Estimates, from a fitted model

Columns: ML-estimated highest phonon frequency [cm^-1]; ML-estimated bulk modulus [GPa]
LiSc5O8: 722 153
Ta0.25Ni0.75GeAs: 293 125
EuAl2Br8: 353 12.7
SbTlSi3O9: 1112 67
VTl(AsSe3)2: 355 24.8
Nd2Pt2S7: 377 84
In0.714Pd0.852Au0.4123Cu0.0217: 195 130
CrO9Cl3 (P6_3, no. 173): 1201 13.3
EuNi6 (Pm-3m, no. 221): 298 138
Ba2Gd2Fe4O11: 677 138
Nd0.9La0.1ScO3: 673 174
AgBr0.6F0.4: 196 46.5
Hf5Sn3C (P6_3/mcm, no. 193): 477 135
Gd0.8Sc0.2: 146 39.5
Tl4Ge5O12: 872 43.4
Pb2MgMoO6: 848 94